Estimates, from a fitted model

# ML-estimated volume per atom [Å³ per atom]; ML-estimated thermal conductivity [W/(cm K)]; ML-estimated modulus of rigidity [GPa]; ML-estimated incompressibility [GPa]; ML-estimated Debye temperature [K]
HoMnSn = 22.3 0.0243 42.6 75 257
RbP3Ni3O11 = 12.00 0.0374 53 90 526
Cd4SnS6 (cadmium tin sulfide) (Cc, #9) = 23.9 0.0151 18.2 43 214
Hg4 O6 Si1 = 14.51 0.0194 22.0 80 188
CoAlCu2 intermetallic = 12.03 0.58 75 150 449
NbH3 = 7.06 0.303 51 130 488
YbPbPt intermetallic (P-6m2, #187) = 22.6 0.130 30.5 100 165
Rb0.55Cs0.45I (rubidium cesium iodide) (Pm-3m, #221) = 46.7 0.0086 6.8 12 124
Ba2HfMnF12 (barium hafnium manganese fluoride) = 14.32 0.0130 23.4 47 274
Pr4In5S13 (praseodymium indium sulfide) (Pbam, #55) = 22.5 0.0119 31.5 72 276
Sc2TaO3 (scandium tantalum oxide) = 11.88 0.076 104 190 501
K1 Li3 O30 Si12 Ti2 = 12.70 0.0268 46.5 78 600
KLuSe2 = 27.7 0.0295 26.2 42 232
Ag2 H12 Hg1 N16 Si8 = 10.74 0.0311 32.1 64 447
I8 Mg7 O18 Sb10 = 21.0 0.0162 18.8 34 221
C8H32B6Cr0.75V0.25O2 (P21/c, #14) = 8.50 0.0305 8.7 16 386